# Learned estimates of DFT results (not first-principles results)

ML-r2SCAN+rVV10 with HSE06 band edges run on PdS₂ monolayer/Sb (0001) interface (remark: this method failed a lab check) finished: electron barrier = 0.47 eV
ML-HSE06+SOC run on GaAs₁₋ₓSbₓ (x = 0.625)–GaAs heterointerface, coherently strained to (001)-oriented InP (remark: this method failed a lab check) finished: electron barrier from the first layer into the second = -0.30 eV
ML-r²SCAN run on a-Si₀.₉₁Ta₀.₀₉O₁.₀₂N₀.₆₈ (remark: a learned potential made the glass) finished: formation energy = -2.05 eV/atom
ML-r²SCAN run on (211) tetragonal Zr₃CO₄ surface (P4₂/mmc) finished: work function = 3.68 eV
ML-RPBE run on (101̄) monoclinic YIr₄B₄ surface (Pm) finished: adsorption energy of OH by RPBE = -1.26 eV
ML-r2SCANh run on rhombohedral Ba₂FeSbO₆ (R3̄) finished: static dielectric constant = 22.4
ML-r²SCAN run on crystalline Mo₃Ti/a-ZrO₂ (remark: a learned potential made the glass) finished: unrelaxed work of separation = 3.19 J/m²
ML-HSE06 run on CaMgNH (Pmmn) finished: predicted band gap = 3.03 eV